{"formula": "C6H3ClF5N", "sg": "P-1, No. 2", "xc": "ML-HSE06 hybrid DFT", "estimated smallest direct gap [eV]": 5.00}
{"formula": "Zr3Ca3Ba2F22", "sg": "P1, No. 1", "xc": "ML-HSE06 hybrid DFT", "estimated smallest direct gap [eV]": 8.40}